Estimates from a network trained on simulations for materials that may not exist

| Crystal | Space group | Functional | Result |
|---|---|---|---|
| RbKPdTeO5 | No. 12 | ML-r2SCANh | optical permittivity ε_opt 3.3 |
| thallium tungstate (Tl2WO4) | No. 5 | ML-r²SCAN | optical permittivity ε_opt 4.1 |
| LaHf2VCd2S4O6 | I41/amd | ML-r2SCAN and HSE06 | optical permittivity ε_opt 5.3 |
| AgCd2GaSe4 | No. 121 | ML-r2SCAN and r2SCAN+rVV10 | optical permittivity ε_opt 7.1 |
| Ba9TeSe2S6 | No. 12 | ML-HSE06 | optical permittivity ε_opt 4.5 |
| LaZn2PN4 | No. 121 | ML-r²SCAN | optical permittivity ε_opt 6.2 |
| Ba5Sr10Te3S12 | P21 | ML-r²SCAN | r2SCAN high-frequency relative permittivity 4.6 |
| SiB2O5 | P3121 | ML-r²SCAN | optical permittivity ε_opt 2.5 |
| Si6Ag2HgPbS12 | No. 2 | ML-r²SCAN | optical permittivity ε_opt 5.6 |
| Li5MoO4N | No. 36 | ML-HSE06 | optical permittivity ε_opt 3.4 |
| Pr17Dy6ScO36 | No. 1 | ML-r²SCAN | optical permittivity ε_opt 3.9 |
| Ba3ZrO5 | No. 5 | ML-HSE06 | optical permittivity ε_opt 3.8 |
| NaPO2N2H4 | No. 96 | ML-HSE06 | optical permittivity ε_opt 2.4 |
| C11H13NO3S | No. 2 | ML-r2SCAN and r2SCAN+rVV10 | optical permittivity ε_opt 2.8 |
| Pb8O5(AsO4)2 | No. 12 | ML-HSE06 | optical permittivity ε_opt 4.6 |
| Ba2H3I | No. 164 | ML-r²SCAN | optical permittivity ε_opt 4.1 |
| TlBiSi2O6 | No. 15 | ML-r²SCAN | optical permittivity ε_opt 3.7 |
| CaCrSi2O6 | No. 62 | ML-r2SCAN+U and HSE06 | optical permittivity ε_opt 2.9 |
| Cu2WO4 | No. 227 | ML-HSE06 | optical permittivity ε_opt 5.7 |
| SrGdO2F | No. 9 | ML-r²SCAN | r2SCAN high-frequency relative permittivity 3.3 |
| ordered Hg0.5Zn0.5S | No. 115 | ML-HSE06 | optical permittivity ε_opt 6.3 |
| Rb6O(SeO3)2 | R-3m | ML-r²SCAN | r2SCAN high-frequency relative permittivity 2.5 |
| Ba2CaAl2Cu4F24 | I422 | ML-HSE06 | optical permittivity ε_opt 2.3 |
| Sr2FeVO7 | No. 8 | ML-HSE06 | optical permittivity ε_opt 4.3 |